TaW2MnB4 in I4/mmm; ML-r²SCAN; figure of merit ρ_0λ: 14.7 ×10⁻¹⁶ Ω m²
Cs1 Li1 Np2 O14 S2 in P-1, no. 2; ML-HSE06; high-frequency polarizability α_∞: 28.9 Å³ per formula unit